Surrogate-model predictions for possibly hypothetical materials (not first-principles results).

[ML-r²SCAN] Mg2In4Ag10Ir3 in R-3m: estimated VBM–CBM gap = 0.00 eV
[ML-r²SCAN] NiTaIr4 in P4/mmm, no. 123: free-carrier plasma frequency = 5.37 eV
[ML-r²SCAN] a-Al29.3Hf6.9La2.3O61.4 (remark: a learned potential made the glass): static relative permittivity = 11.6
[ML-r2SCAN on a learned potential's paths] Sr2Cu3O5 in Cmmm, O migration by the vacancy mechanism, charge: -2, path: the easiest: E_mig = 1.05 eV
[ML-r²SCAN] TiWSb in Pnma: bulk resistivity at room temperature = 66 uOhm cm
[ML-HSE06] LaP5 in R32, no. 155: high-frequency dielectric constant = 11.1
[ML-r²SCAN] BaCa2F6 in P4/mmm, no. 123 (remark: without LO-TO splitting): highest optical phonon frequency at Γ = 404 1/cm
[ML-r²SCAN] YPt2Ge in Cmcm: modulus of rigidity (G) = 58 GPa
[an ML model of the study of adsorption in HSE06+D4 (starting from r2SCAN's structures)] Ni5GeP(112) in P4/mmm, no. 123: E_ads of CO (HSE06+D4) = -2.22 eV
[ML-r²SCAN] Sc3Cu2Mo6Bi4C6 in P-3c1, no. 165: formation energy = -0.29 eV atom⁻¹
[ML-r2SCAN+rVV10 with HSE06 band edges] WSe2 in P63/mmc, no. 194, F incorporated on the Se sublattice, in the growth that favours it most (remark: further charges may be stable): defect formation energy at mid-gap = 1.92 eV
[ML-r2SCAN+rVV10] C15H14N2 in Fdd2, no. 43: me* = 5.4 m_e
[ML-r2SCAN+U] FeNb2O7 in P1, no. 1, paired Nb-on-Fe and Fe-on-Nb antisites, charge: 0: swap energy ΔE_swap for two nearby atoms = 0.14 eV
[ML-r2SCAN+U+rVV10] AgMnBr4 in C2/m: formation energy = -0.74 eV atom⁻¹
[ML-HSE06] TlLuGeS3(010) in P21/m, no. 11, from the bulk band edges: VBM depth below vacuum = 4.75 eV
[ML-r2SCAN+rVV10] Rb2PtCl4F2 in I4/mmm, no. 139: me* = 0.84 m_e
[ML-r2SCAN+rVV10] RbNdTe2 in R-3m, no. 166: effective mass of holes = 0.56 m_e
[ML-r2SCAN+rVV10] amorphous Ti48Ta40Pb12 oxide (remark: a learned potential made the glass): material density = 6.30 g/cm³
[ML-r²SCAN] amorphous Sb86Al9Sc5 oxynitride with 9% N (remark: a learned potential made the glass): estimated electronic band gap taking tail states into account = 2.34 eV
[ML-r2SCAN+rVV10] C12H15NO4 in P-1, (121) surface: specific surface energy = 0.15 J m-2
[ML-DD-RSH-CAM] PbBi6O12 in P1, no. 1, O monovacancy (remark: further charges may be stable): (0/+1) charge transition level above the VBM = 1.80 eV
[ML-r²SCAN] Sr3Tc4O12 in Im-3m, no. 229, neutral Sr monovacancy, Sr-rich: formation energy E_f = 6.04 eV
[ML-r2SCAN+rVV10 with HSE06 band edges] Nb5Te4(100)/Zn2SiO4(11-20) Schottky contact (remark: this method failed a lab check): ΦBn = 1.07 eV
[ML-r²SCAN] amorphous Al63Sb37 oxide (remark: a learned potential made the glass): estimated electronic band gap taking tail states into account = 3.06 eV
[ML-r2SCAN+rVV10] 1L-α-In2Se3 (octahedral In down) on a NiAl(110) electrode: work of adhesion W_adh for rigid separation = 2.31 J m-2
[ML-r2SCAN with HSE06 band edges] Zr2Sc6Sn4O21 in R3, interstitial Zr, in the growth that favours it most (remark: further charges may be stable): defect formation energy at mid-gap = 2.55 eV
[ML-r2SCAN+rVV10 with HSE06 band edges] ScAlN2(110) [wurtzite (10-10)]/Sb2Se3(100) heterojunction: valence-band edge of the film above that of the substrate = -0.80 eV
[ML-HSE06] amorphous As88Y12 oxide (remark: a learned potential made the glass): estimated electronic band gap taking tail states into account = 4.44 eV
[an ML model of a dielectric-dependent hybrid + SOC] β-Ga1.75In0.25O3/β-Ga0.5Al1.5O3 heterojunction, strained to β-Ga2O3 (−201) (remark: this method failed a lab check): valence-band edge of the first layer above that of the second layer = 0.50 eV
[ML-r2SCAN+rVV10 with HSE06 band edges] 1L-α-In2Se3 (octahedral In down) on an Al(110) electrode (remark: this method failed a lab check): ΦBn = -0.34 eV
[ML-r²SCAN] Hf in P6/mmm, dilute Tc solute: solution energy E_sol (elemental solute reference) = 0.55 eV
[ML-r2SCAN with HSE06's shift] a-Mg33.2Hf11.4Si2.8O34.7N17.9 (remark: a learned potential made the glass; this method failed a lab check): estimated E_Tauc = 3.76 eV